Estimated by a model fitted to DFT

{"compound": "palladium monosilicide (011) [Pnma]/hafnium (10-11) [P6₃/mmc] interface", "method": "estimated r²SCAN+rVV10", "work of interfacial separation [J/m2]": 3.68}
{"compound": "PdHg (111) [P4/mmm]/silver oxide (100) [Pn-3m] interface", "method": "estimated r²SCAN+rVV10", "remark": "this method failed a lab check: work of separation", "work of interfacial separation [J/m2]": 1.97}
{"compound": "hafnium (10-10) [P6₃/mmc]/thallium fluoride (100) [Pbcm] interface", "method": "estimated r²SCAN+rVV10", "remark": "this method failed a lab check: work of separation", "work of interfacial separation [J/m2]": 1.23}
{"compound": "iron palladium (101) [P4/mmm]/Ca₄Sb₂O (001) [I4/mmm] interface", "method": "estimated r²SCAN+rVV10", "remark": "this method failed a lab check: work of separation", "work of interfacial separation [J/m2]": 1.62}
{"compound": "Bi₄Se₃ (0001) [R-3m]/vanadium phosphide (10-10) [P6₃/mmc] interface", "method": "estimated r²SCAN+rVV10", "work of interfacial separation [J/m2]": 0.66}
{"compound": "ruthenium (10-10) [P6₃/mmc]/osmium diantimonide (010) [Pnnm] interface", "method": "estimated r²SCAN+rVV10", "remark": "this method failed a lab check: work of separation", "work of interfacial separation [J/m2]": 2.91}
{"compound": "potassium uranate (001) [I4/mmm]/lithium fluoride (100) [Fm-3m] interface", "method": "estimated r²SCAN+rVV10", "work of interfacial separation [J/m2]": 0.33}
{"compound": "LaMg (100) [Pm-3m]/barium hydride bromide (001) [P4/nmm] interface", "method": "estimated r²SCAN+rVV10", "remark": "this method failed a lab check: work of separation", "work of interfacial separation [J/m2]": 0.39}
{"compound": "zirconium (10-11) [P6₃/mmc]/tetrapalladium sulfide (100) [P-42₁c] interface", "method": "estimated r²SCAN+rVV10", "work of interfacial separation [J/m2]": 4.63}
{"compound": "Fe₃Al₂Si₄ (001) [Cmcm]/germanium telluride (11-20) [R3m] interface", "method": "estimated r²SCAN+rVV10", "remark": "this method failed a lab check: work of separation", "work of interfacial separation [J/m2]": 1.89}
{"compound": "P21/m TaS3(10-1) on Fm-3m Ni(110)", "method": "estimated r²SCAN+rVV10", "work of interfacial separation [J/m2]": 2.09}
{"compound": "neodymium monotelluride (100) [Fm-3m]/bismuth (01-15) [R-3m] interface", "method": "estimated r²SCAN+rVV10", "work of interfacial separation [J/m2]": 0.72}
{"compound": "Pm-3m Ca3PN(110) on Fd-3m Ag2MoO4(110)", "method": "estimated r²SCAN+rVV10", "work of interfacial separation [J/m2]": 2.22}
{"compound": "indium monoselenide (0001) [R3m]/silver copper sulfide (100) [Cmcm] interface", "method": "estimated r²SCAN+rVV10", "work of interfacial separation [J/m2]": 0.25}
{"compound": "calcium zirconate (001) [Pnma]/cesium lead bromide (010) [Pnma] interface", "method": "estimated r²SCAN+rVV10", "work of interfacial separation [J/m2]": 0.71}
{"compound": "I4/mmm TaNi2(001) on P-3m1 Sc2C(01-11)", "method": "estimated r²SCAN+rVV10", "work of interfacial separation [J/m2]": 3.68}
{"compound": "cadmium sulfide (100) [F-43m]/neodymium metaborate (10-1) [C2/c] interface", "method": "estimated r²SCAN+rVV10", "work of interfacial separation [J/m2]": 0.5}
{"compound": "zinc tungstate (111) [P2/c]/thorium silicate (110) [I4₁/amd] interface", "method": "estimated r²SCAN+rVV10", "work of interfacial separation [J/m2]": 0.72}
{"compound": "R-3m PdCoO2(01-12) on Fm-3m Ca(110)", "method": "estimated r²SCAN+rVV10", "work of interfacial separation [J/m2]": 2.76}
{"compound": "lead titanate (100) [P4mm]/zinc chloride (010) [Pna2₁] interface", "method": "estimated r²SCAN+rVV10", "work of interfacial separation [J/m2]": 0.7}
{"compound": "titanium disilicide (010) [Fddd]/indium (101) [I4/mmm] interface", "method": "estimated r²SCAN+rVV10", "work of interfacial separation [J/m2]": 1.7}
{"compound": "P63/mmc Ta2GaC(0001) on P63/mmc Ti(0001)", "method": "estimated r²SCAN+rVV10", "work of interfacial separation [J/m2]": 5.09}
{"compound": "LaRh (010) [Cmcm]/dicobalt boride (101) [I4/mcm] interface", "method": "estimated r²SCAN+rVV10", "work of interfacial separation [J/m2]": 3.08}
{"compound": "Zr₂Ni (110) [I4/mcm]/Si₃Ge (210) [P-4m2] [diamond structure (310)] interface", "method": "estimated r²SCAN+rVV10", "remark": "this method failed a lab check: work of separation", "work of interfacial separation [J/m2]": 3.86}
{"compound": "zirconia (111) (baddeleyite structure) with a cobalt aluminide (110) overlayer", "method": "estimated r²SCAN+rVV10", "remark": "this method failed a lab check: a work of adhesion's change between two substrates", "work of separation (WoS) [J/m2]": 1.28}
{"compound": "Cr₅B₃ (101) [I4/mcm]/rubidium fluoride (100) [Fm-3m] interface", "method": "estimated r²SCAN+rVV10", "remark": "this method failed a lab check: work of separation", "work of interfacial separation [J/m2]": 0.64}
{"compound": "tantalum disilicide (10-11) [P6₄22]/beryllium fluoride (10-10) [P3₁21] interface", "method": "estimated r²SCAN+rVV10", "remark": "this method failed a lab check: work of separation", "work of interfacial separation [J/m2]": 0.68}
{"compound": "SrMg (110) [Pm-3m]/praseodymium oxybromide (001) [P4/nmm] interface", "method": "estimated r²SCAN+rVV10", "remark": "this method failed a lab check: work of separation", "work of interfacial separation [J/m2]": 0.33}
{"compound": "Ti₈C₅ (0001) [R-3m]/manganese phosphorus trisulfide (001) [C2/m] interface", "method": "estimated r²SCAN+rVV10", "remark": "this method failed a lab check: work of separation", "work of interfacial separation [J/m2]": 3.33}
{"compound": "ruthenium dioxide (100) [P4₂/mnm]/calcium pyrotantalate (110) [Fd-3m] interface", "method": "estimated r²SCAN+rVV10", "remark": "this method failed a lab check: work of separation", "work of interfacial separation [J/m2]": 0.94}
{"compound": "Fm-3m Pd(100) on Fd-3m HfW2(111)", "method": "estimated r²SCAN+rVV10", "work of interfacial separation [J/m2]": 5.72}
{"compound": "rhodium (100) [Fm-3m]/BaAg₂ (112) [Imma] interface", "method": "estimated r²SCAN+rVV10", "work of interfacial separation [J/m2]": 2.85}